Task: estimate the ML-r2SCAN result for amorphous Zr56B25W19 (remark: a learned potential made the glass).
Answer: formation energy E_f -0.1 eV atom⁻¹

Task: estimate the ML-r2SCAN result for Zr2W10Al3Mn (space group R-3m).
Answer: estimated VBM–CBM gap 0.0 eV

Q: What does ML-r2SCAN give for the (101) facet of MgCo (space group P4/mmm)?
A: The work function Φ is 4.0 eV.

Task: estimate the ML-r2SCAN result for the (10-14) facet of ScHoN2 (space group R-3m).
Answer: work function Φ 3.1 eV

Q: What does ML-HSE06 give for AlHfNbO6 (space group P21/c)?
A: The electronic contribution to the dielectric constant is 4.4.

Q: What does ML-r²SCAN+rVV10 give for amorphous 38.5Ta2O5·46.2TiO2·15.4P2O5 (remark: a learned potential made the glass)?
A: The density (d) is 5.5 g/cm³.

Task: estimate the ML-r²SCAN+rVV10 result for La2PoO2 (space group R-3m).
Answer: G-modulus 40 GPa

Task: estimate the ML-r2SCAN result for Gd5In3O (space group I4/mcm).
Answer: estimated VBM–CBM gap 0.0 eV

Task: estimate the ML-r²SCAN+rVV10 result for the (10-17) facet of Bi2SnTe4 (space group R-3m) (from the bulk band edges).
Answer: ionization energy 4.8 eV

Task: estimate the ML-r2SCAN result for the (011) facet of Zr2W3Ge4 (space group Pnma).
Answer: surface formation energy 1.6 J/m2

Task: estimate the ML-r²SCAN+rVV10 result for V2Co2GaSb (space group C2/m).
Answer: estimated VBM–CBM gap 0.3 eV

Q: What does ML-r²SCAN+rVV10 give for the (012) facet of Al4Ge3O12 (space group I222)?
A: The surface formation energy is 1.7 J/m2.

Task: estimate the ML-r²SCAN+rVV10 with HSE06 band edges result for K(110) on Al-ended LiAlO2(101) (γ-LiAlO2 structure).
Answer: n-type barrier height 1.8 eV

Q: What does ML-r²SCAN+rVV10 give for the monolayer SnS2/MoSi2(110) interface?
A: The unrelaxed separation energy per unit area is 2.6 J/m2.

Task: estimate the ML-HSE06 result for ordered CrSeI0.5Cl0.5 (space group Pmm2).
Answer: estimated VBM–CBM gap 0.8 eV

Task: estimate the ML-r²SCAN+D3 result for amorphous Si19As12Se69 (remark: a learned potential made the glass).
Answer: energy of formation -0.2 eV atom⁻¹